# Predictions of a model fitted to DFT for possibly hypothetical materials (not calculations)

1. FeVSi2O6 (No. 15), Fe_i migration, ion charge: 1, path: the easiest: ML-HSE06 on a learned potential's paths migration barrier E_m 1.28 eV
2. CaBeAlCN (No. 156), N vacancy migration, ion charge: -3, path: the easiest: ML-HSE06 on a learned potential's paths migration barrier E_m 2.69 eV
3. ordered SrMg0.5Hg0.5O2 (No. 123), O_i migration, ion charge: -2, path: the easiest: ML-HSE06 on a learned potential's paths migration barrier E_m 0.81 eV
4. Zr3Ga4C6 (No. 166), Ga vacancy migration, path: the easiest: ML-r²SCAN on a learned potential's paths migration barrier E_m 1.24 eV
5. Sr2ZnMoO6 (No. 225), Zn vacancy migration, ion charge: 2, path: the easiest: ML-HSE06 on a learned potential's paths migration barrier E_m 1.96 eV
6. Cu4Zr3SnO12 (I4mm), Cu migration by the vacancy mechanism, charge: 2, path: the easiest: ML-HSE06 on a learned potential's paths migration barrier E_m 1.52 eV
7. LaY3Se6 (No. 206), La_i migration, ion charge: 3, path: the easiest: ML-HSE06 on a learned potential's paths migration barrier E_m 1.24 eV
8. WO (No. 187), O vacancy migration, path: the easiest: ML-r²SCAN on a learned potential's paths migration barrier E_m 1.70 eV
9. Ca3SnO (No. 221), O_i migration, ion charge: -2, path: the easiest: ML-r²SCAN on a learned potential's paths migration barrier E_m 0.59 eV
10. Fe3Se2 (No. 39), Se_i migration, ion charge: -2, path: the easiest: ML-r²SCAN+rVV10 on a learned potential's paths migration barrier E_m 0.68 eV
11. InTh4S3 (No. 221), In vacancy migration, path: the easiest: ML-r²SCAN on a learned potential's paths migration barrier E_m 1.87 eV
12. LiGeSb2Te3Se2 (No. 182), Ge vacancy migration, ion charge: 1, path: the easiest: ML-HSE06 on a learned potential's paths migration barrier E_m 1.07 eV
13. SrHfO3 (No. 161), O vacancy migration, ion charge: -2, path: the easiest: ML-r²SCAN on a learned potential's paths migration barrier E_m 0.58 eV
14. LaRuP2 (No. 160), P vacancy migration, path: the easiest: ML-r²SCAN on a learned potential's paths migration barrier E_m 1.34 eV
15. CaScBO4 (P21/m), Ca migration by the interstitial mechanism, charge: 2, path: the easiest: ML-r²SCAN on a learned potential's paths migration barrier E_m 0.68 eV
16. Zn4ScGdO7 (No. 194), Zn vacancy migration, ion charge: 2, path: the easiest: ML-r²SCAN on a learned potential's paths migration barrier E_m 1.07 eV
17. Ta6AlGe (R3m), Ge migration by the interstitial mechanism, path: the easiest: ML-r²SCAN on a learned potential's paths migration barrier E_m 0.68 eV
18. CeIr2B2 (I4/mmm), B migration by the interstitial mechanism, path: the easiest: ML-r²SCAN on a learned potential's paths migration barrier E_m 1.36 eV
19. LaYO3 (No. 12), Y vacancy migration, ion charge: -1, path: the easiest: ML-r²SCAN on a learned potential's paths migration barrier E_m 2.52 eV
20. HfB2 (No. 191), B vacancy migration, path: the easiest: ML-r²SCAN on a learned potential's paths migration barrier E_m 2.04 eV
21. K5TcSb2H2O12 (No. 1), K_i migration, ion charge: 2, path: the easiest: ML-HSE06 on a learned potential's paths migration barrier E_m 0.33 eV
22. CsAlSn4Ge (No. 119), Cs vacancy migration, path: the easiest: ML-r²SCAN on a learned potential's paths migration barrier E_m 0.97 eV
23. Na3TaO4 (C2/m), O migration by the vacancy mechanism, charge: -2, path: the easiest: ML-HSE06 on a learned potential's paths migration barrier E_m 0.83 eV
24. GaB15Se16 (No. 119), B vacancy migration, ion charge: 2, path: the easiest: ML-HSE06 on a learned potential's paths migration barrier E_m 1.83 eV